According to ML-r2SCAN meta-GGA, the In2NbO3(10-10) surface (P6/mmm) has a work function Φ of 3.69 eV.
At the ML-r²SCAN+rVV10 level, non-crystalline Si12S88 (remark: a learned potential made the glass) shows a mass density of 2.05 g cm⁻³.
At the ML-r²SCAN+rVV10 with HSE06 band edges level, the KF(100)/Y2Ge2O7(100) heterojunction shows a valence-band offset (KF minus Y2Ge2O7) of -0.53 eV.
According to ML-HSE06 + spin-orbit coupling, the junction between GaAs0.5625Sb0.4375 and In0.5Al0.3125Ga0.1875P, pseudomorphic on GaAs(001) (remark: this method failed a lab check) has a conduction-band offset (In0.5Al0.3125Ga0.1875P minus GaAs0.5625Sb0.4375) of 0.08 eV.